Estimates, from a fitted model

# ML-estimated Debye temperature [K]; ML-estimated highest phonon frequency [cm⁻¹]; ML-estimated fusion temperature [K]
Sr$_{3}$NiSN$_{2}$: 305 680 1596
Tm3Tl3Si5C2: 249 610 1321
LaNiCN: 390 1300 1697
Mg$_{2}$Cu$_{0.92}$O$_{0.08}$: 376 330 863
CaNbBi$_{2}$: 170 240 1311
BiFTe: 151 230 885
Eu$_{5}$In$_{4}$Bi$_{5}$: 145 140 1108
Ca3S4Sn4: 254 280 1250
Ti1.94Co6.06B2: 546 580 1599
Dy$_{3}$Ga$_{2}$: 233 190 1489
Er3Bi5Pd6: 170 180 1308
Al$_{2}$PtPd: 341 350 1773
Ho$_{4}$Ni$_{0.25}$Pd$_{0.75}$Zn: 201 180 1155
SrSi$_{3}$: 414 410 1228
TmAlSi2: 375 400 1380
GaB$_{3}$ (I4/mmm, #139): 712 1000 1288